Output of a DFT surrogate for materials that may not exist:

ML-DFT-r2SCAN run on Ta4NbMn in #123 finished: degree of transport spin polarisation = -4 %
ML-DFT-r2SCAN run on CeMgAl4 in #51 finished: degree of transport spin polarisation = -26 %